Machine-learning estimates, not calculations

crystal, method, remark, result
Pnnm PtGe2(010) on P42/mnm IrO2(110), estimated r2SCAN+rVV10, -, work of separation (WoS) 1.85 J/m2
Fm3̄m tantalum carbide (100)/Pm3̄m AuZn(100), estimated r2SCAN+rVV10, -, work of separation (WoS) 2.8 J/m2
Pm3̄n niobium-tin(110)/Pmmn Cu₃Sn(100), estimated r2SCAN+rVV10, -, work of separation (WoS) 3.68 J/m2
Fm-3m NdSe(100) on Pnma BiCuS2(001), estimated r2SCAN+rVV10, this method failed a lab check: work of separation, work of separation (WoS) 1.38 J/m2
F-43m ZnTe(110) on Immm CsO(010), estimated r2SCAN+rVV10, -, work of separation (WoS) 0.3 J/m2
Fm3̄m nickel disilicide (110)/R3̄m GST124(0001), estimated r2SCAN+rVV10, this method failed a lab check: work of separation, work of separation (WoS) 0.46 J/m2
P6/mmm NbAu₂(101̄0)/I4₁/amd titanium dioxide (112), estimated r2SCAN+rVV10, this method failed a lab check: work of separation, work of separation (WoS) 2.39 J/m2
Pbcn Mo2C(010) on Cmcm Zr3AlN(010), estimated r2SCAN+rVV10, -, work of separation (WoS) 4.31 J/m2
P63/mcm Zr5Si3(0001) on Pm-3m NiAl(111), estimated r2SCAN+rVV10, -, work of separation (WoS) 3.7 J/m2
F4̄3m gallium arsenide (110)/I4̄2d copper gallium diselenide (103), estimated r2SCAN+rVV10, -, work of separation (WoS) 0.65 J/m2
P4̄2₁c Pd₄Se(001)/F4̄3m gallium phosphide (110), estimated r2SCAN+rVV10, this method failed a lab check: work of separation, work of separation (WoS) 2.56 J/m2
P-31m Ta2N(10-10) on P2/c ScTaO4(010), estimated r2SCAN+rVV10, this method failed a lab check: work of separation, work of separation (WoS) 2.41 J/m2
Fm3̄m iridium(100)/P3̄m1 hafnium diselenide (0001), estimated r2SCAN+rVV10, this method failed a lab check: work of separation, work of separation (WoS) 1.26 J/m2
R3̄m Ti₈C₅(0001)/R3̄m Pt₂Te₃(0001), estimated r2SCAN+rVV10, -, work of separation (WoS) 2.56 J/m2
P6₃/mmc carbon(0001)/Immm cesium peroxide (010), estimated r2SCAN+rVV10, this method failed a lab check: work of separation, work of separation (WoS) 0.38 J/m2
P6₃mc beryllium oxide (101̄0)/Pnma Sr₂Sn(001), estimated r2SCAN+rVV10, -, work of separation (WoS) 0.89 J/m2
Fd3̄m LaNi₂(111)/Fm3̄m xenon(100), estimated r2SCAN+rVV10, this method failed a lab check: work of separation, work of separation (WoS) 0.17 J/m2
rhenium(0001) on a tantalum nitride (001) (rock salt structure) substrate, estimated r2SCAN+rVV10, "this method has passed no lab check, and failed one on pairs that react", interfacial cleavage energy 3.84 J/m2
P213 PtAl(111) on Pnma ZrPtGe(001), estimated r2SCAN+rVV10, -, work of separation (WoS) 3.76 J/m2
I4₁/amd tungsten monoboride (112)/I4/mcm ditungsten boride (101), estimated r2SCAN+rVV10, -, work of separation (WoS) 5.54 J/m2
P3̄m1 Rb₂PtC₂(101̄0)/Fm3̄m strontium telluride (100), estimated r2SCAN+rVV10, -, work of separation (WoS) 0.19 J/m2
Fddd titanium digermanide (111)/Cmcm tin selenide (111), estimated r2SCAN+rVV10, this method failed a lab check: work of separation, work of separation (WoS) 0.76 J/m2
Pm-3m TmTl(110) on Cmcm La3TaO7(110), estimated r2SCAN+rVV10, this method failed a lab check: work of separation, work of separation (WoS) 1.73 J/m2
Pmmn TaNi₃(100)/P3₂21 silica(011̄1), estimated r2SCAN+rVV10, this method failed a lab check: work of separation, work of separation (WoS) 2.26 J/m2